Estimates from a network trained on simulations for materials that may not exist (not first-principles results):

ML-r²SCAN run on SrHfVO5 (P-1, No. 2) finished: effective hole mass = 7.2 mₑ
ML-r²SCAN run on SrScRhS4 (R3m, No. 160), calculated at 300 K finished: phonon thermal conductivity of the isotopically pure crystal = 3.8 W/m·K
ML-r²SCAN run on Ta3ONi2 (Fmm2, No. 42) finished: bulk modulus B = 252 GPa
ML-HSE06 run on amorphous Ge22Si7S71 (remark: a learned potential made the glass) finished: predicted Eg (without band tails) = 3.21 eV